Surrogate-model predictions

formula	case	method	result
3C-SiC	Ti in interstitial configuration in charge state +1	ML-r2SCAN	migration barrier 2.46 eV
m-HfO2	Hf_O-Zr_Hf complex	ML-predicted HSE06	binding energy (positive if they attract) (Hf_O(+1) + Zr_Hf(0) → Hf_O–Zr_Hf(+1)) 0.35 eV